Estimated by a model fitted to DFT

At the ML-estimated r2SCAN+rVV10 level, orthorhombic PtSi(100)/stannite-type Cu<sub>2</sub>CdSnTe<sub>4</sub>(101) (remark: this method failed a lab check: work of separation) shows a work of separation of 1.42 J/m².
According to ML-estimated r2SCAN+rVV10, P63/mmc AuSn(10-11) on Fm-3m Pb(111) has a work of separation of 1.33 J/m².
At the ML-estimated r2SCAN+rVV10 level, ε-Ni<sub>3</sub>N(11-21)/hexagonal LiPd(10-11) shows a work of separation of 3.25 J/m².
At the ML-estimated r2SCAN+rVV10 level, scheelite-type SrZnF<sub>4</sub>(001)/tetragonal SrWO<sub>4</sub>(001) shows a work of separation of 1.39 J/m².
According to ML-estimated r2SCAN+rVV10, P21/m V2O5(001) on Fddd Ag2SeO4(001) has a work of separation of 0.36 J/m².
At the ML-estimated r2SCAN+rVV10 level, β-Co(110)/cubic SrHg(100) shows a work of separation of 2.13 J/m².
At the ML-estimated r2SCAN+rVV10 level, Cmcm ScSi(001) on Im-3m Cr(100) shows a work of separation of 2.48 J/m².
At the ML-estimated r2SCAN+rVV10 level, cubic CdS(110)/cubic CsAu(100) shows a work of separation of 0.73 J/m².
According to ML-estimated r2SCAN+rVV10, monoclinic Y<sub>2</sub>SiO<sub>5</sub>(11-1)/tetragonal Ag<sub>2</sub>BaGeS<sub>4</sub>(110) has a work of separation of 0.9 J/m².
According to ML-estimated r2SCAN+rVV10, orthorhombic ZrSi(001)/tetragonal Ta<sub>5</sub>Si<sub>3</sub>(110) has a work of separation of 4.29 J/m².
At the ML-estimated r2SCAN+rVV10 level, fcc Cu(111)/orthorhombic Y<sub>3</sub>GaO<sub>6</sub>(110) (remark: this method failed a lab check: work of separation) shows a work of separation of 0.97 J/m².
According to ML-estimated r2SCAN+rVV10, cubic YB<sub>12</sub>(110)/rhombohedral MgPdF<sub>6</sub>(01-12) (remark: this method failed a lab check: work of separation) has a work of separation of 3.88 J/m².
At the ML-estimated r2SCAN+rVV10 level, pyrite-type PdAs<sub>2</sub>(110)/α-NaFeO2-type KBiS<sub>2</sub>(10-14) (remark: this method failed a lab check: work of separation) shows a work of separation of 0.64 J/m².
According to ML-estimated r2SCAN+rVV10, TaN(10-10) [P-6m2]/monoclinic TaS<sub>3</sub>(10-2) has a work of separation of 0.37 J/m².
According to ML-estimated r2SCAN+rVV10, La(111) on YB-ended YB2(11−21) (aluminium diboride structure) (remark: this method has passed no lab check, and failed one on pairs that react) has a work of separation of 2.5 J/m².
At the ML-estimated r2SCAN+rVV10 level, R-3m Bi4Se3(0001) on I4/mmm K2HgO2(001) (remark: this method failed a lab check: work of separation) shows a work of separation of 0.28 J/m².
At the ML-estimated r2SCAN+rVV10 level, rhombohedral Ni<sub>3</sub>S<sub>2</sub>(21-31)/hexagonal WSe<sub>2</sub>(0001) (remark: this method failed a lab check: work of separation) shows a work of separation of 0.3 J/m².
At the ML-estimated r2SCAN+rVV10 level, body-centered cubic V(100)/rutile-type RuO<sub>2</sub>(110) shows a work of separation of 5.24 J/m².
According to ML-estimated r2SCAN+rVV10, P-4m2 AlInP2(001) [zincblende (100)] on Pm-3m SrTiO3(100) has a work of separation of 1.22 J/m².
At the ML-estimated r2SCAN+rVV10 level, monoclinic TaSe<sub>3</sub>(001)/cubic Ge(110) (remark: this method failed a lab check: work of separation) shows a work of separation of 0.87 J/m².
At the ML-estimated r2SCAN+rVV10 level, scheelite-type CaZnF<sub>4</sub>(112)/chalcopyrite-type CuPN<sub>2</sub>(110) shows a work of separation of 1.11 J/m².
At the ML-estimated r2SCAN+rVV10 level, cubic LaCd(100)/tetragonal Hf<sub>5</sub>Te<sub>4</sub>(110) shows a work of separation of 1.51 J/m².
At the ML-estimated r2SCAN+rVV10 level, face-centered cubic Al(111)/hexagonal Ti<sub>2</sub>InN(0001) shows a work of separation of 3.72 J/m².
According to ML-estimated r2SCAN+rVV10, cubic RbI(110)/cubic CdF<sub>2</sub>(110) has a work of separation of 0.54 J/m².